Calculated results with some random noise added

According to approximate HSE06, one S atom in place of a host O atom as a nearest neighbour of a single S atom replacing O in monoclinic HfO2 (space group P21/c) (remark: a level of S_O–S_O may be missing) has a binding energy associated with S_O(+2) + S_O(+2) → S_O–S_O(+4) of -0.11 eV. According to approximate HSE06, a complex of Mg replacing an Al atom and a vacancy on the Al site in θ-Al2O3 (remark: the host may rearrange around Mg_Al–v_Al(+1); Mg_Al–v_Al can rearrange into a lower defect) has a ε(+1/-1) − E_V of 0.94 eV. At the approximate HSE06 level, the Se-on-Si substitution next to one Te atom in place of a host Si atom in diamond cubic Si (space group Fd-3m) shows a transition level above valence band (+1/0) of 0.91 eV. At the approximate HSE06 level, C on O's site next to Mg on Zr's site in monoclinic ZrO2 shows a E(+4/+2) − E_VBM of 2.83 eV. According to approximate HSE06, the 1NN complex of the C_Si substitutional defect with an interstitial O atom in 4H-SiC (remark: C_Si–O_i can rearrange into a lower defect; at or just beyond a band edge in HSE06) has a ε(0/-2) above the valence band maximum of 3.59 eV.